Surrogate-model predictions

| Formula | Space group | System | Functional | Remark | Result |
|---|---|---|---|---|---|
| hexagonal BN | - | complex of N replacing a B atom and substitutional Zr on the B sublattice | surrogate HSE06 | shallow levels aren't counted | +2/+1 level relative to the VBM 0.72 eV |
| HfO2 | Pca21 | nearest-neighbor pair of Zr at a Hf site and Se in place of one O atom | estimated HSE06 | shallow levels aren't counted | thermodynamic +2/0 level above the valence band 1.77 eV |
| rutile GeO2 | P42/mnm | Ga_Ge substitutional defect next to substitutional Hf on the Ge site | surrogate HSE06 | shallow levels aren't counted | ε(0/-1) referenced to the valence band edge 0.3 eV |
| rutile SnO2 | - | nearest-neighbour configuration of Re substituting for Sn and S at a site normally held by O | ML-HSE06 | shallow levels aren't counted | location of ε(+2/+1) above the valence band edge 2.14 eV |
| wurtzite GaN | - | one In atom in place of a host Ga atom and an interstitial Co atom on neighbouring sites | ML-predicted HSE06 | shallow levels aren't counted | +3/+2 charge-state transition energy above the VBM 0.09 eV |
| monoclinic ZrO2 | P21/c | O_Zr-H_i complex | estimated HSE06 | shallow levels aren't counted | transition level above valence band (+2/+1) 1.15 eV |
| diamond (C) | - | S in place of one C atom next to an extra, interstitial Li atom | ML-HSE06 | shallow levels aren't counted | transition level for 0/-1 relative to the VBM 4.69 eV |
| α-quartz SiO2 | - | Y on Si's site next to interstitial F | estimated HSE06 | shallow levels aren't counted | transition level above valence band (0/-1) 2.38 eV |
| 4H-SiC | P63mc | nearest-neighbor pair of phosphorus replacing a silicon atom and gold in place of one silicon atom | ML-HSE06 | shallow levels aren't counted | -1/-2 level relative to the VBM 2.5 eV |
| Hf0.5Zr0.5O2 in hafnia's polar orthorhombic form, with Hf and Zr in alternate (001) planes | - | lutetium atom occupying a hafnium site paired with an extra, interstitial sodium atom | estimated HSE06 | shallow levels aren't counted | transition level above valence band (0/-2) 5.4 eV |
| bixbyite In2O3 | - | F_i interstitial paired with a Mn_i interstitial | ML-HSE06 | shallow levels aren't counted | +3/+2 ionization level above the VBM 0.73 eV |
| α-Al2O3 | - | single C atom replacing Al directly beside the Ni_Al substitutional defect | ML-HSE06 | shallow levels aren't counted | transition level above valence band (+2/+1) 1.06 eV |
| Si2N2O | Cmc21 | Be_Si-Li_i complex | ML-predicted HSE06 | shallow levels aren't counted | transition level above valence band (0/-1) 0.9 eV |
| diamond-cubic Ge | - | Ag_Ge-Mn_Ge pair | surrogate HSE06 | shallow levels aren't counted | thermodynamic 0/-1 level above the valence band 0.27 eV |
| alpha-CaF2 | - | Se on F's site next to a vacancy of Ca | ML-estimated HSE06 | shallow levels aren't counted | ε(+2/+1) referenced to the valence band edge 1.78 eV |
| β-Ga2O3 | - | Al_Ga-Fe_Ga complex | ML-HSE06 | shallow levels aren't counted | thermodynamic 0/-1 level above the valence band 3.78 eV |